Estimates, from a fitted model

Columns: ML-estimated elastic constant C11 [GPa]; ML-estimated bulk modulus [GPa]; ML-estimated modulus of elasticity [GPa]
Rb0.03K1.97SeBr6: 22.9 17 20
Mo3Sb4Te3: 163 100 140
CsCo2Si2: 124 42 72
Ba2Li2Hg2S5: 67 41 52
Cd2Ge: 90 59 66
Ce3Mg2O14P3: 205 110 150
AlV1.9P0.1O4: 311 190 210
ScCoO3: 389 220 280
CeFe10V2: 189 150 170
LaRh4Mg12: 100 65 76
Ta3Ca5O12F (P63/m, hexagonal): 176 110 130
TiNi2Ge (Fm-3m): 198 170 130
CsMgF3: 84 44 65
GdIr4Si12: 261 180 190